Neither calculated nor measured, every value below is a machine-learned model's estimate of what the named method would find. Some random noise has been added.

Density functional theory with ML-estimated r2SCAN puts the segregation energy for the C-on-Ge substitution at the Ge(110) face beneath a layer of ZrGe (remark: an idealized interface) at -0.37 eV.
The ML-estimated r2SCAN+rVV10 functional places the relaxed interfacial work of separation for a film of Pt(111) on ReO3(110) (rhenium trioxide structure) with a sheet density of 7.6e14 C atoms per cm² at the interface (remark: this method has passed no lab check, and failed one on pairs that react) at 0.88 J/m2.
In the case of a substitutional As atom at the junction of TiSi and SiGe(110) (remark: an idealized interface), the interfacial segregation energy from ML-estimated r2SCAN is -1.2 eV.
We consider an interface between PdTe (relaxed from COD 1538227) and Si(111) containing interstitial S (remark: an idealized interface), for which the ML-estimated r2SCAN segregation energy (best interface site versus semiconductor bulk, negative values favour pile-up) is -2.7 eV.
If ML-estimated HSE06 is used for Fe on the Ge sublattice as a nearest neighbour of P occupying one Ge site in SiGe (F-43m) (remark: all defects neutral), the resulting pair binding energy is 1.3 eV.
With the ML-estimated r2SCAN functional, the interfacial segregation energy (energy at the preferred interface site, taking the semiconductor interior as zero) for Mg on a host lattice site at the SiGe(001) face beneath a layer of YGa6 (remark: an idealized interface) works out to -1.9 eV.
[ML-estimated r2SCAN+rVV10] The film-substrate work of separation (including relaxation, with the impurity remaining on the surface where it is more stable) for an interface holding S impurities at 6.8e14 cm⁻² between Cu3Au(111) and MgO(001) (rock salt structure) (remark: this method failed a lab check: a work of adhesion's change between two substrates) is about 0.7 J/m2.
In this work, the solute segregation energy (energy with the dopant at its preferred interface site less that with it in the semiconductor) for substitutional Ga on the Si site at the interface of Sr on Si(001) (remark: an idealized interface) at the ML-estimated r2SCAN level is about -1.06 eV.
ML-estimated r2SCAN puts the solute segregation energy (energy with the dopant at its preferred interface site less that with it in the semiconductor) for the Li interstitial at the interface of ZrGe2 on Si(001) (remark: an idealized interface) at -0.6 eV.
Property: interface segregation energy; system: substitutional Se on the Si site in the interfacial region of ZrGe2/Si(001) (remark: an idealized interface); ML-estimated r2SCAN value: -2.16 eV.
For the pairing energy (isolated neutral defects minus neutral pair, positive if bound) of Bi occupying one S site and substitutional Be on the W site on neighbouring sites in bulk 2H-WS2, ML-estimated HSE06 yields about 1.6 eV.
As for the B interstitial at an interface site in the ZrGe2/Si(001) stack (remark: an idealized interface), the segregation energy (best interface site versus semiconductor bulk, negative values favour pile-up) with ML-estimated r2SCAN comes out at -2.40 eV.
The ML-estimated HSE06 functional places the defect-pair binding energy for a single Te atom replacing Ge and an interstitial F atom on neighbouring sites in Ge (remark: all defects neutral) at 1.7 eV.
The ML-estimated r2SCAN number for the energy of segregation (dopant at the optimal interface site minus dopant in the semiconductor) of a single N interstitial at the junction of V and Ge(001) (remark: an idealized interface) is -3.5 eV.
The ML-estimated HSE06 association energy (energy released on pairing, with all species neutral) for Fe occupying one Si site with an extra Co atom between lattice sites as its nearest neighbour in Si is 2.1 eV.
